# Estimates from a network trained on simulations for real and hypothetical materials

Nb<sub>2</sub>O<sub>5</sub> [C2/m], W dopant on a Nb site / ML-r²SCAN with HSE06 band edges (remark: further charges may be stable) / charge-state transition level (0/+) referenced to the VBM 3.21 eV